Estimates, from a fitted model

Similarly, the ML-estimated energy of formation of Zr6Co5 is -0.37 eV per atom.
Similarly, the ML-estimated band gap of Tl₆Ni(WO₅)₂ is 2.6 electron-volts.
Similarly, the ML-estimated θ_D of Tl₂Pd₃Se₄ (space group Fddd, No. 70) is 143 K.
Similarly, the ML-estimated static dielectric constant of K2MgGe5O12 is 6.6.
Similarly, the ML-estimated volume per atom V₀ of Sr₃LiIr₂O₉ is 12.5 Å³ per atom.
Similarly, the ML-estimated energy of formation of HoBrO (P4/nmm, No. 129) is -3.24 eV per atom.
Similarly, the ML-estimated band gap of InAgCl₄O₁₂ (P2₁/c, No. 14) is 2.8 electron-volts.
Similarly, the ML-estimated bulk modulus of Ni2Mo3C0.66N0.34 is 290 GPa.